Ag3In/GaP(100) Schottky junction by ML-r2SCAN with HSE06 band edges (remark: this method failed a lab check) -> φ_Bn 1.4 eV
Hg0.3125Cd0.6875S/InP on InP(001) by ML-HSE06 + spin-orbit coupling (remark: this method failed a lab check) -> conduction band discontinuity ΔE_c (positive if higher in the second layer) 0.5 eV